All values below are estimates from a machine-learned model of what the named method would give, not calculations or measurements. Some random noise has been added.

Method: estimated HSE06; property: defect-pair binding energy; structure: SiGe with the Mg-on-Si substitution sitting right next to Cu at a site normally held by Si (remark: all defects neutral); value: 0.9 eV.
With estimated HSE06, the binding energy (separated minus paired, all defects neutral) for a complex of a single As atom replacing Si and the Fe_i defect at nearest-neighbour separation in Si is about 0.4 eV.
For the nearest-neighbour configuration of a single Ag atom replacing Ge and a single Zr atom replacing Si in SiGe, we find the estimated HSE06 pair binding energy (neutral charge states, negative if unbound) to be about 1.26 eV.
Within the estimated HSE06 approximation, the binding energy (separated minus paired, all defects neutral) for an interstitial Co atom with substitutional In on the Si site as its nearest neighbour in SiGe (F-43m) takes the value about 1.4 eV.
Q: What is the estimated HSE06 binding energy for the Mg_Si substitutional defect adjacent to one Co atom in an interstitial position in SiGe, ordered as zinc blende (the real alloy is random) (remark: all defects neutral)? A: 2.2 eV.
With exchange and correlation described by estimated HSE06, the incremental binding energy (separate cluster and interstitial minus the combined complex, all neutral) for Si containing an extra Au atom between lattice sites attached to a dopant-vacancy complex of composition Ge4V is 4.4 eV.
Result for the Ta_i defect immediately neighbouring a single Sc interstitial in SiGe, estimated HSE06 level, defect binding energy (pair and separate parts all uncharged, positive means bound): 1.5 eV.
If you need the association energy (energy released on pairing, with all species neutral) for substitutional Zn on the Ge site directly beside Te substituting for Ge in Ge (Fd-3m), estimated HSE06 gives about 1.98 eV.
Based on estimated HSE06, the incremental interstitial binding energy for interstitial vanadium added to a vacancy decorated with four As on adjacent substitutional sites in germanium (remark: all defects neutral) is estimated at 2.46 eV.
For a system consisting of the vacancy-dopant cluster ZnTe3V in Si, the estimated HSE06 total binding energy (fully separated minus clustered, neutral charge states throughout) is about 10.56 eV.
In the case of one F atom in an interstitial position adjacent to one Na atom in an interstitial position in Ge, the binding energy (drop in energy from two distant neutral defects to one neutral pair) from estimated HSE06 is 0.9 eV.
With estimated HSE06, the pair binding energy (neutral charge states, negative if unbound) for an interstitial vanadium atom as a nearest neighbour of interstitial Cl in germanium is about 0.4 eV.
